Task: estimate the ML-r²SCAN+rVV10 result for amorphous (B₂O₃)₀.₉₁(La₂O₃)₀.₀₉ (remark: a learned potential made the glass).
Answer: per-atom formation energy -2.69 eV/atom

Task: estimate the ML-r2SCAN result for amorphous Co₇₇Zr₂₃ (remark: a learned potential made the glass).
Answer: per-atom formation energy -0.05 eV/atom

Task: estimate the ML-r²SCAN+rVV10 result for amorphous (GeO₂)₀.₅₃₅(ZrO₂)₀.₃₃₂(Al₂O₃)₀.₀₇(SiO₂)₀.₀₆₄ (remark: a learned potential made the glass).
Answer: per-atom formation energy -2.55 eV/atom

Q: What does ML-r²SCAN+rVV10 give for amorphous (SiO₂)₀.₇₇₃(Al₂O₃)₀.₁₃₅(B₂O₃)₀.₀₉₂ (remark: a learned potential made the glass)?
A: The per-atom formation energy is -2.93 eV/atom.